Estimates for ideal, clean interfaces

At the surrogate r2SCAN+rVV10 level, the hexagonal Nb2AlC (0001)/cubic Co2MnSi (111) interface shows an ideal work of separation (W_sep) of 5.1 J m⁻².
According to surrogate r2SCAN+rVV10, the rutile RuO2 (110)/cubic ZrN (100) interface has an ideal work of separation (W_sep) of 3.7 J m⁻².
At the surrogate r2SCAN+rVV10 level, the HfSiO4 (100)/Ca (111) interface (remark: this method failed a lab check: a work of adhesion's change between two substrates) shows a separation work of 1.3 J m⁻².
At the surrogate r2SCAN+rVV10 level, the hexagonal Cr2AlC (0001)/CrB-type TaB (010) interface shows an ideal work of separation (W_sep) of 6.1 J m⁻².
At the surrogate r2SCAN+rVV10 level, Mo(110) on Nb-ended Nb2AlC(0001) (211 MAX structure) (remark: this method has passed no lab check, and failed one on pairs that react) shows a separation work of 5.4 J m⁻².
At the surrogate r2SCAN+rVV10 level, the orthorhombic YGe3 (010)/bcc Mo (110) interface shows an ideal work of separation (W_sep) of 4.2 J m⁻².
According to surrogate r2SCAN+rVV10, the CsCl-type SmRh (100)/cubic Lu2Ti2O7 (110) interface (remark: this method failed a lab check: work of separation) has an ideal work of separation (W_sep) of 1.7 J m⁻².
According to surrogate r2SCAN+rVV10, the orthorhombic InS (101)/trigonal MgCl2 (0001) interface has an ideal work of separation (W_sep) of 0.2 J m⁻².
According to surrogate r2SCAN+rVV10, the cubic Rb2O (110)/tetragonal Sr4As2O (001) interface has an ideal work of separation (W_sep) of 0.7 J m⁻².
At the surrogate r2SCAN+rVV10 level, the cubic TiC (100)/cubic RuAl (111) interface shows an ideal work of separation (W_sep) of 3.3 J m⁻².
According to surrogate r2SCAN+rVV10, the B2 HoRh (110)/hexagonal La (0001) interface has an ideal work of separation (W_sep) of 2.3 J m⁻².
At the surrogate r2SCAN+rVV10 level, AgMg(110) on HfO2(001) (tetragonal zirconia structure) (remark: this method failed a lab check: a work of adhesion's change between two substrates) shows a separation work of 1 J m⁻².
At the surrogate r2SCAN+rVV10 level, the bcc Ta (100)/rhombohedral YOF (0001) interface (remark: this method failed a lab check: work of separation) shows an ideal work of separation (W_sep) of 1 J m⁻².
According to surrogate r2SCAN+rVV10, the C15 NdMg2 (100)/cubic RuAl (110) interface has an ideal work of separation (W_sep) of 3 J m⁻².
At the surrogate r2SCAN+rVV10 level, the tetragonal Mn2Au (110)/tetragonal Sm2O2Te (102) interface (remark: this method failed a lab check: work of separation) shows an ideal work of separation (W_sep) of 1.2 J m⁻².
According to surrogate r2SCAN+rVV10, the bcc Ta (110)/cubic Tl2PtCl6 (110) interface (remark: this method failed a lab check: work of separation) has an ideal work of separation (W_sep) of 2.2 J m⁻².
According to surrogate r2SCAN+rVV10, the trigonal Ti2O (0001)/tetragonal ZrAl3 (101) interface has an ideal work of separation (W_sep) of 3.8 J m⁻².
At the surrogate r2SCAN+rVV10 level, the rhombohedral Sb2Te3 (0001)/cubic Cs2PtCl6 (111) interface shows an ideal work of separation (W_sep) of 0.2 J m⁻².
According to surrogate r2SCAN+rVV10, AgMg(110) on LaInO3(010) (orthorhombic perovskite structure) (remark: this method failed a lab check: a work of adhesion's change between two substrates) has a separation work of 2.6 J m⁻².
According to surrogate r2SCAN+rVV10, R-3m Ba3Nb2O8(0001) on P-3m1 La2O2S(0001) has an ideal work of separation (W_sep) of 0.6 J m⁻².
According to surrogate r2SCAN+rVV10, the tetragonal V3B2 (201)/hexagonal Sc5Si3 (10-10) interface has an ideal work of separation (W_sep) of 4.2 J m⁻².
At the surrogate r2SCAN+rVV10 level, the orthorhombic Cu3Ge (100)/hexagonal Be (10-10) interface shows an ideal work of separation (W_sep) of 2.9 J m⁻².
At the surrogate r2SCAN+rVV10 level, the Li2CO3 (001)/Mo (110) interface (remark: this method failed a lab check: a work of adhesion's change between two substrates) shows a separation work of 0.5 J m⁻².
At the surrogate r2SCAN+rVV10 level, P-4m2 HgCdTe2(100) [zincblende (110)] on Pnnm PtO2(010) shows an ideal work of separation (W_sep) of 1.5 J m⁻².